InCuBaSe3 (Cmcm, no. 63), (130) facet, from the bulk band edges / ML-r2SCAN / ionisation energy: 4.2 eV
SnWTa2 (P4_2/mmc, no. 131) / ML-r2SCAN (remark: without LO-TO splitting) / top zone-centre optical mode: 236 cm⁻¹
amorphous Te44In28Se28 / ML-r2SCAN+rVV10 (remark: a learned potential made the glass) / formation energy E_f: -0.3 eV per atom
ZnV6Si (Pm-3, no. 200), (321) facet / ML-r2SCAN / surface energy: 2.5 J/m²
BiLiRb2F6 (Fm-3m, no. 225), (100) facet / ML-r2SCAN / surface energy: 0.3 J/m²
amorphous C49Si51 (ρ = 2.741 g/cm³) / ML-r2SCAN+rVV10 (remark: a learned potential made the glass) / formation energy E_f: 0.2 eV per atom
In0.6875Al0.3125As/In0.875Ga0.125As0.625P0.375 on GaAs0.0625Sb0.9375(001) / ML-HSE06 + SOC (remark: this method failed a lab check) / valence band offset of the first layer with respect to the second layer: 0.0 eV
RhW/HfO2 stack / ML-r2SCAN (remark: a learned potential made the glass; this method failed a lab check) / EWF: 4.2 eV
Ag8Mn4Ge4Zn15Cl (Cm) / ML-HSEsol / predicted electronic band gap: 0.0 eV
ZnMgTeS (P3m1, no. 156) / ML-r2SCAN / r2SCAN-BTE orientationally averaged lattice thermal conductivity at 300 K in the isotopically pure limit: 14 W/m-K
amorphous Se38Te31Ga18Sb13 / ML-r2SCAN+rVV10 (remark: a learned potential made the glass) / density ρ: 5.2 g cm⁻³
Al(100) contact on InSb(100) / ML-r2SCAN+rVV10 with HSE06 band edges (remark: this method failed a lab check) / Schottky barrier to the conduction band: 0.0 eV